# Learned estimates of DFT results for possibly hypothetical materials (not simulated directly)

ML-r2SCAN+rVV10 with HSE06 band edges run on SiGe(110) deposited on RbHoSe2(10-14) (remark: 4f levels left out) finished: valence offset (film less substrate) = 1.22 eV
ML-HSE06 with spin-orbit coupling where it matters, averaged at 300 K, over all directions run on orthorhombic Ag3BiSe3 (silver bismuth selenide) (space group Pnma, No. 62) finished: mean hole mass in HSE06 = 0.75 mₑ
ML-r²SCAN run on trigonal SiV3N4 (space group P-3m1, No. 164) finished: shear modulus = 182 GPa
ML-r2SCAN+rVV10 with HSE06 band edges run on I4/mmm Mn2Au(001) on Cmcm Ta3N5(001) (remark: this method failed a lab check) finished: electron barrier = 0.13 eV
ML-r²SCAN run on CsTi4S8 (space group F-43m) finished: formation energy = -1.57 eV/atom
ML-r2SCAN+rVV10 with HSE06 band edges run on bismuth(0001) bonded to yttrium orthoaluminate (001) finished: electron barrier = 3.82 eV
ML-r2SCAN+rVV10 with HSE06 band edges run on nickel monosilicide (001)/magnesium niobate (100) interface (remark: this method failed a lab check) finished: electron barrier = 0.84 eV
ML-HSE06 with spin–orbit coupling run on GaAs0.8125P0.1875/In0.125Ga0.875P heterojunction (substrate: GaAs(001)) (remark: this method failed a lab check) finished: hole barrier from the first layer into the second = 0.27 eV
ML-r2SCAN with HSE06 band edges run on NbCr2 contact on SiGe(001) (remark: this method failed a lab check) finished: electron barrier = 0.59 eV
ML-r2SCAN+rVV10 run on Si0.68Y0.2Ca0.12O1.78 glass (remark: a learned potential made the glass) finished: density = 3.04 g/cm³
ML-r2SCAN+rVV10 run on rhombohedral NaSc3Se4 (sodium scandium selenide) (space group R-3m, No. 166), neutral vacant Sc site (Va_Sc), Sc-rich growth conditions finished: formation energy = 1.40 eV
ML-r2SCANh run on rhombohedral Li7HgZrNb7O24 (space group R3, No. 146) finished: electronic permittivity = 4.76
ML-r2SCAN+rVV10 run on monoclinic Cs2TiTe2S (space group C2/m, No. 12), neutral vacant S site (Va_S), S-rich growth conditions finished: formation energy = 4.42 eV
ML-r2SCAN with HSE06 band edges run on hafnium trialuminide contact on silicon(110), with segregated Al (remark: this method failed a lab check) finished: electron barrier = 0.47 eV
ML-HSE06 with spin–orbit coupling run on InAs0.5625P0.4375/In0.625Al0.375P0.5Sb0.5 heterojunction (substrate: InP(001)) (remark: this method failed a lab check) finished: hole barrier from the first layer into the second = -0.34 eV
an ML model of a learned potential run on Al0.61Si0.27Y0.12O1.635 glass finished: density = 3.02 g/cm³